{"formula": "Ca2NiGe", "sg": "R3m", "xc": "ML-DFT-r2SCAN", "K0 [GPa]": 31.0}
{"formula": "Sc₂YLaSi₂O₁₀", "sg": "Cmc2₁, No. 36", "xc": "ML-DFT-r2SCAN", "K0 [GPa]": 146}
{"formula": "NiFe₂Y₂CeP₄", "sg": "P4/nmm, No. 129", "xc": "ML-DFT-r2SCAN", "K0 [GPa]": 106}
{"formula": "Cs2HgGe", "sg": "Cmcm", "xc": "ML-DFT-r2SCAN", "K0 [GPa]": 12.7}
{"formula": "CoSc₆Sb₂", "sg": "P6̄m2, No. 187", "xc": "ML-DFT-r2SCAN", "K0 [GPa]": 77}
{"formula": "SrMgMn₂AgGe₄Pd", "sg": "Pm, No. 6", "xc": "ML-DFT-r2SCAN", "K0 [GPa]": 72}
{"formula": "CsReO4", "sg": "Pnma", "xc": "ML-DFT-r2SCAN", "K0 [GPa]": 16.1}
{"formula": "TiSrON", "sg": "P4/mmm, No. 123", "xc": "ML-DFT-r2SCAN", "K0 [GPa]": 150}
{"formula": "Al₂Au₄Ba₃", "sg": "C2/m, No. 12", "xc": "ML-DFT-r2SCAN", "K0 [GPa]": 46.5}
{"formula": "Ba3Sr8Ca9Y12Ir4", "sg": "I4mm", "xc": "ML-DFT-r2SCAN", "K0 [GPa]": 19.5}
{"formula": "MoAlScO₆", "sg": "P1̄, No. 2", "xc": "ML-r²SCAN+U", "K0 [GPa]": 179}
{"formula": "RbCr4O8", "sg": "I4/m", "xc": "ML-r²SCAN+U", "K0 [GPa]": 154}